## BaCa2RhO5 in Immm
ML-r²SCAN results
remark: without LO-TO splitting
highest optical phonon frequency at Γ: 693 cm^-1

## Li2Ga2TiGeO8 in P212121
ML-r²SCAN results
remark: without LO-TO splitting
highest optical phonon frequency at Γ: 831 cm^-1

## orthorhombic Ru2FeMn in Pmmm, no. 47
ML-r²SCAN results
remark: without LO-TO splitting
highest optical phonon frequency at Γ: 255 cm^-1

## FeSc2AlO6 in P31m
ML-r2SCAN+U+rVV10 results
remark: without LO-TO splitting
highest optical phonon frequency at Γ: 726 cm^-1

## ZnAl2SnO6 in Pna21
ML-r²SCAN results
remark: without LO-TO splitting
highest optical phonon frequency at Γ: 836 cm^-1

## monoclinic barium disilicate in C2/c, no. 15
ML-r²SCAN results
remark: without LO-TO splitting
highest optical phonon frequency at Γ: 1163 cm^-1

## CsRbAl2O3F2 in P21/c
ML-r²SCAN results
remark: without LO-TO splitting
highest optical phonon frequency at Γ: 922 cm^-1

## trigonal Ba3Mg4S9 in P-3m1, no. 164
ML-r2SCAN+rVV10 results
remark: without LO-TO splitting
highest optical phonon frequency at Γ: 485 cm^-1

## rhombohedral tristrontium tungstate in R3, no. 146
ML-r2SCAN+U results
remark: without LO-TO splitting
highest optical phonon frequency at Γ: 777 cm^-1

## monoclinic K2CuH2F8 in P21/c, no. 14
ML-r²SCAN results
remark: without LO-TO splitting
highest optical phonon frequency at Γ: 3179 cm^-1

## monoclinic LaHfNi2Pd in P2/m, no. 10
ML-r²SCAN results
remark: without LO-TO splitting
highest optical phonon frequency at Γ: 220 cm^-1

## orthorhombic BWN3 in Pnma, no. 62
ML-r2SCAN+U results
remark: without LO-TO splitting
highest optical phonon frequency at Γ: 1698 cm^-1

## tetragonal Cu2BeGeS4 in I-42m, no. 121
ML-r2SCANh results
remark: without LO-TO splitting
highest optical phonon frequency at Γ: 539 cm^-1

## cubic CeMn4Zn12 in Im-3, no. 204
ML-r²SCAN results
remark: without LO-TO splitting
highest optical phonon frequency at Γ: 234 cm^-1

## fergusonite thulium orthoniobate
ML-r²SCAN results
remark: without LO-TO splitting
highest optical phonon frequency at Γ: 803 cm^-1

## rhombohedral Fe-Cl boracite
ML-r2SCAN+U results
remark: without LO-TO splitting
highest optical phonon frequency at Γ: 1327 cm^-1